Surrogate-model predictions

According to ML-r2SCAN+rVV10, a tetragonal WSi₂(110)/orthorhombic ZrSi(010) stack has an interface separation energy of 3.35 J/m^2. At the ML-r2SCAN+rVV10 level, a rhombohedral La₂GeI₂(0001)/orthorhombic Sr₂Nb₂O₇(010) stack shows an interface separation energy of 0.26 J/m^2. According to ML-r2SCAN+rVV10, a tetragonal Hf₂Si(211)/cubic YMg(100) stack has an interface separation energy of 2.46 J/m^2. At the ML-r2SCAN+rVV10 level, a cubic HfW₂(111)/tetragonal Sr₄As₂O(101) stack (remark: this method failed a lab check: work of separation) shows an interface separation energy of 2.01 J/m^2. At the ML-r2SCAN+rVV10 level, Hf(0001) on top of TiSi-terminated Ti₅Si₃(0001) (Mn5Si3 type) (remark: this method has passed no lab check, and failed one on pairs that react) shows a work of interfacial separation per unit area of 3.69 J/m^2. According to ML-r2SCAN+rVV10, a tetragonal NbP(103)/hexagonal CuS(0001) stack has an interface separation energy of 1.5 J/m^2. According to ML-r2SCAN+rVV10, a cubic HfRu(110)/α-Th(100) stack has an interface separation energy of 3.16 J/m^2. At the ML-r2SCAN+rVV10 level, a hexagonal Re(101̄0)/cubic FeCo(110) stack shows an interface separation energy of 4.51 J/m^2. According to ML-r2SCAN+rVV10, a monoclinic Cu₂SiS₃(010)/α-ZnAl₂S₄(110) stack has an interface separation energy of 0.66 J/m^2. At the ML-r2SCAN+rVV10 level, P4/nmm WO3(001) on I-42m Cu2WS4(001) shows an interface separation energy of 0.25 J/m^2. According to ML-r2SCAN+rVV10, a hexagonal WN(0001)/cubic K₂Pt(110) stack (remark: this method failed a lab check: work of separation) has an interface separation energy of 2.08 J/m^2. According to ML-r2SCAN+rVV10, a face-centered cubic Ni(110)/cubic BN(110) stack (remark: this method failed a lab check: work of separation) has an interface separation energy of 2.55 J/m^2. According to ML-r2SCAN+rVV10, an α-W(111)/orthorhombic YSi(010) stack has an interface separation energy of 3.57 J/m^2. At the ML-r2SCAN+rVV10 level, a cubic LuMg(100)/orthorhombic V₆Si₅(010) stack shows an interface separation energy of 3.46 J/m^2. According to ML-r2SCAN+rVV10, a trigonal MgO₂H₂(0001)/monoclinic La₂Si₂O₇(011) stack has an interface separation energy of 0.81 J/m^2. According to ML-r2SCAN+rVV10, a cubic Nb₃Pt(110)/cubic LiCl(100) stack (remark: this method failed a lab check: work of separation) has an interface separation energy of 0.75 J/m^2.